{"compound": "VRh/ZnS(110)", "method": "ML-r2SCAN with HSE06 band edges", "remark": "this method failed a lab check", "hole barrier [eV]": 2.13}
{"compound": "Mo5Si3/CdZnTe2(110)", "method": "ML-r2SCAN with HSE06 band edges", "remark": "this method failed a lab check", "hole barrier [eV]": 0.95}
{"compound": "Sc3In/3C-SiC(001)", "method": "ML-r2SCAN with HSE06 band edges", "remark": "this method failed a lab check", "hole barrier [eV]": 1.98}
{"compound": "ErH2 on Si(111)", "method": "ML-r2SCAN with HSE06 band edges", "remark": "this method failed a lab check; 4f levels left out", "hole barrier [eV]": 0.90}
{"compound": "HfNi2Ga on AlP(001)", "method": "ML-r2SCAN with HSE06 band edges", "remark": "this method failed a lab check", "hole barrier [eV]": 1.71}
{"compound": "ZrNi2Si2/Ga2AsSb(001)", "method": "ML-r2SCAN with HSE06 band edges", "remark": "this method failed a lab check", "hole barrier [eV]": 0.25}
{"compound": "Ni/4H-SiC(0001)", "method": "ML-r2SCAN with HSE06 band edges", "remark": "this method failed a lab check", "hole barrier [eV]": 1.43}
{"compound": "PtSb/Si(110)", "method": "ML-r2SCAN with HSE06 band edges", "remark": "this method failed a lab check", "hole barrier [eV]": 0.41}
{"compound": "Hf2Cu/InAlP2(110)", "method": "ML-r2SCAN with HSE06 band edges", "remark": "this method failed a lab check", "hole barrier [eV]": 1.35}
{"compound": "YSe on BAs(110)", "method": "ML-r2SCAN with HSE06 band edges", "remark": "this method failed a lab check", "hole barrier [eV]": 0.03}
{"compound": "NbO/GaSb(110)", "method": "ML-r2SCAN with HSE06 band edges", "remark": "this method failed a lab check", "hole barrier [eV]": 0.05}
{"compound": "ZrB12/Si(111)", "method": "ML-r2SCAN with HSE06 band edges", "remark": "this method failed a lab check", "hole barrier [eV]": 0.68}
{"compound": "ZrRu/Cd2SeTe(110)", "method": "ML-r2SCAN with HSE06 band edges", "remark": "this method failed a lab check", "hole barrier [eV]": 1.37}
{"compound": "YPd3/Si(001), with segregated Hf", "method": "ML-r2SCAN with HSE06 band edges", "remark": "this method failed a lab check", "hole barrier [eV]": 0.70}
{"compound": "CuAl/ZnS(110)", "method": "ML-r2SCAN with HSE06 band edges", "remark": "this method failed a lab check", "hole barrier [eV]": 2.08}
{"compound": "Nb5Sb4/GaN(0001)", "method": "ML-r2SCAN with HSE06 band edges", "remark": "this method failed a lab check", "hole barrier [eV]": 2.65}